To the reader: each result here is what a machine-learned model estimates the named functional would give, not a calculation or measurement. Some random noise has been added.

Entry for rock salt-type ZrC(001) coated with W(110), with 13.6 F atoms per square nanometre at the boundary (remark: not checked against measurements): ML-estimated r2SCAN work of separation (relaxed separated slabs minus the joined interface, per unit area, with the impurity on its preferred side) = 0.9 J/m².
Entry for a layer of Pd(001) on a substrate of Al2O3(11-20) (corundum structure) with 1.3e15 Mg atoms per square centimetre sandwiched between them (remark: not checked against measurements): ML-estimated r2SCAN relaxed adhesion energy (work per area to split the interface, minimized over which surface keeps the impurity) = 1.7 J/m2.
For the Ir(001)-on-rutile-type TiO2(100) interface carrying Cr at 7.4 atoms per nm² (remark: not checked against measurements), the ML-estimated r2SCAN relaxed separation work (lower of the values for leaving the impurity on the film or on the substrate) is about 1.8 J/m2.
Note that the ML-estimated r2SCAN relaxed interfacial work of separation for Sn(100) on ZrN(110) (rock salt structure) with a sheet density of 1.0e15 F atoms per cm² where the two meet (remark: not checked against measurements) is 0.3 J/m².
Next is an interface holding 0.83 ML of O between W(110) and IrO2(100) (rutile structure) (remark: not checked against measurements), where ML-estimated r2SCAN puts the relaxed separation energy per unit area at 0.6 J/m².
The ML-estimated r2SCAN functional places the relaxed work of separation (cost per unit area of detaching the film, with the impurity on the more favourable face) for an overlayer of Au(111) on baddeleyite-type HfO2(-111) with B impurities at 1.3e15 cm⁻² at the buried interface (remark: not checked against measurements) at 0.8 J/m2.
Here the relaxed interfacial work of separation for the Pt(111)/α-cristobalite-type SiO2(001) boundary decorated with 9.7e14 B atoms per square centimetre (remark: this method failed a lab check: a work of adhesion's change between two substrates) is given by ML-estimated r2SCAN+rVV10 as about 3.0 J/m².
With ML-estimated r2SCAN, the relaxed film-substrate work of separation for Si-ended A15-type V3Si(111) covered first with a sheet density of 1.1e15 O atoms per cm² and then with Ag(001) (remark: not checked against measurements) is 0.5 J/m².
What does ML-estimated r2SCAN give for the relaxed film-substrate work of separation of ζ-Fe2N-type W2C(111) covered first with F at an areal density of 8.2 nm^-2 and then with Tl(0001) (remark: not checked against measurements)? 0.44 J/m².
System: Cr(110) on TaN(110) (rock salt structure) with an amount of H equivalent to 0.17 ML between them (remark: this method has passed no lab check, and failed one on pairs that react); functional: ML-estimated r2SCAN+rVV10; separation energy per unit area (after relaxation, impurity kept on the side that minimizes the energy): 3.9 J/m2.
Evaluating the work of separation (relaxed separated slabs minus the joined interface, per unit area, with the impurity on its preferred side) for the interface between Au(111) and C49-type TiSi2(111) containing 13.6 atoms/nm² of F (remark: not checked against measurements) with ML-estimated r2SCAN gives 0.1 J/m².
Result for TiB(101) (FeB structure) covered first with C at 2.9 atoms per nm² and then with Cr(110) (remark: this method has passed no lab check, and failed one on pairs that react), ML-estimated r2SCAN+rVV10 level, impurity-modified work of separation: 3.72 J/m2.
As for the interface between Ag(001) and ZrO2(100) (polar orthorhombic hafnia structure) containing Cl at 9.7 atoms per nm² (remark: this method failed a lab check: a work of adhesion's change between two substrates), the work of separation with ML-estimated r2SCAN+rVV10 comes out at 0.5 J/m².
The relaxed work of separation obtained with ML-estimated r2SCAN+rVV10 for Ag(001) on rutile-type IrO2(101) with 4.1 atoms of B per square nanometre where the two meet (remark: this method has passed no lab check, and failed one on pairs that react) is 1.09 J/m2.
The relaxed separation energy per unit area that ML-estimated r2SCAN+rVV10 assigns to the Hf(0001)/Pd2Si(11-21) (Fe2P structure) interface after the addition of an amount of C equivalent to 1.08 ML (remark: this method has passed no lab check, and failed one on pairs that react) is about 2.1 J/m².
Based on ML-estimated r2SCAN, the relaxed separation energy per unit area for Sn(100) deposited over C at an areal density of 3.1 nm^-2 on TaN(001) (rock salt structure) (remark: not checked against measurements) is estimated at 0.8 J/m².
In the case of a film of TiN(001) on B-type pentoxide-type Nb2O5(111) with an amount of C equivalent to 0.45 ML at the interface (remark: not checked against measurements), the relaxed work of separation from ML-estimated r2SCAN is about 0.02 J/m2.
